ML-r2SCAN+U predicts that Mg<sub>3</sub>MnNi<sub>3</sub>O<sub>8</sub>(211) (I4/mmm) (from the bulk band edges) has an ionization energy of 5.73 eV.

ML-HSE06 predicts that a (010)-oriented surface of SbSeBr (antimony selenobromide) (P2<sub>1</sub>/c) (from the bulk band edges) has an ionization energy of 6.26 eV.

ML-HSE06 gives C<sub>8</sub>H<sub>4</sub>N<sub>2</sub>(100) (P2<sub>1</sub>/c) (from the bulk band edges) an ionization energy of 6.25 eV.

ML-r2SCAN predicts that AlO<sub>8</sub>TlW<sub>2</sub>(01-14) (P-3m1) (from the bulk band edges) has an ionization energy of 8.07 eV.

ML-r2SCAN gives the (001) surface of Be2AsVO7 (Cm) (from the bulk band edges) an ionization energy of 8.26 eV.

ML-r2SCAN predicts that GaPSi(11-20) (R3m) (from the bulk band edges) has an ionization energy of 5.21 eV.

ML-r2SCAN predicts that As<sub>2</sub>Ca<sub>2</sub>SSr<sub>2</sub>(001) (I4/mmm) (from the bulk band edges) has an ionization energy of 3.22 eV.

ML-r2SCAN predicts that MgO<sub>4</sub>Y<sub>2</sub>(101) (P2<sub>1</sub>) (from the bulk band edges) has an ionization energy of 5.77 eV.